{"formula": "amorphous Te65Al35 oxide", "xc": "an ML model of a learned potential", "density [g/cm³]": 4.16}
{"formula": "a-Si0.63La0.27Sc0.1O1.37N0.3", "xc": "an ML model of a learned potential", "density [g/cm³]": 3.84}
{"formula": "a-As20Sb75O5 (at.%)", "xc": "an ML model of a learned potential", "density [g/cm³]": 5.66}
{"formula": "a-Sc12Sb22S66 (at.%)", "xc": "an ML model of a learned potential", "density [g/cm³]": 3.55}
{"formula": "amorphous Ge28Si17Se36S19", "xc": "an ML model of a learned potential", "density [g/cm³]": 3.48}
{"formula": "amorphous Al58Si42 oxynitride with 5% N", "xc": "an ML model of a learned potential", "density [g/cm³]": 2.63}
{"formula": "a-Ga25Si9As34S32 (at.%)", "xc": "an ML model of a learned potential", "density [g/cm³]": 3.71}
{"formula": "amorphous Si69Y22Ta9 oxide", "xc": "an ML model of a learned potential", "density [g/cm³]": 3.32}
{"formula": "a-As34Sb18S48 (at.%)", "xc": "an ML model of a learned potential", "density [g/cm³]": 3.70}
{"formula": "a-Si0.78Sr0.14Mg0.08O0.91N0.58", "xc": "an ML model of a learned potential", "density [g/cm³]": 2.97}
{"formula": "a-As27Te40Se33 (at.%)", "xc": "an ML model of a learned potential", "density [g/cm³]": 4.96}
{"formula": "a-Si0.81Sc0.19O1.1N0.54", "xc": "an ML model of a learned potential", "density [g/cm³]": 2.77}